ML estimates for known or invented materials (not first-principles results).

Within ML-r2SCAN+D4, NbTeSe(001) [P2₁/m, no. 11] is found to have a surface energy σ of 0.16 J/m^2.